Approximate values from a learned model for real and hypothetical materials (not simulated directly).

With ML-r2SCAN meta-GGA, we obtain for ordered ScZn<sub>2</sub>InTe<sub>1.5</sub>S<sub>3.5</sub> (space group P2<sub>1</sub>) an electron band mass of 1.48 mₑ.
With ML-r2SCAN+rVV10, we obtain for RbAg<sub>2</sub>BiI<sub>6</sub> (space group R3) an electron band mass of 0.70 mₑ.
With ML-r2SCAN meta-GGA, we obtain for NaGdHgF<sub>6</sub> (space group P3) an electron band mass of 0.69 mₑ.
Calculations on Sr<sub>4</sub>GeTe<sub>2</sub> (space group I2<sub>1</sub>2<sub>1</sub>2<sub>1</sub>) with ML-r2SCAN+rVV10 yield an electron band mass of 0.58 mₑ.
Calculations on Tl<sub>2</sub>ZrCl<sub>6</sub> (space group C2/m) with ML-r2SCAN+rVV10 yield an electron band mass of 2.14 mₑ.
Calculations on ZnCS<sub>3</sub> (space group Pnma) with ML-r2SCAN meta-GGA yield an electron band mass of 1.26 mₑ.
Calculations on LaAg<sub>3</sub>P<sub>2</sub>S<sub>8</sub> (space group C2/c) with ML-r2SCAN meta-GGA yield an electron band mass of 1.47 mₑ.
With ML-r2SCAN+rVV10, we obtain for AgHgSe (space group C2/m) an electron band mass of 0.31 mₑ.
With ML-r2SCAN+U, we obtain for MgVP<sub>4</sub>O<sub>12</sub> (space group C2/c) an electron band mass of 0.55 mₑ.
Calculations on Y5Ge4Se14 (space group P1) with ML-r2SCAN+rVV10 yield an electron band mass of 2.21 mₑ.
With ML-r2SCAN meta-GGA, we obtain for K2LiCrH6 (space group P-3m1) an electron band mass of 1.27 mₑ.
With ML-r2SCAN+U+rVV10, we obtain for C4Cl9Li2MoNO9 (space group C2/m) an electron band mass of 16.2 mₑ.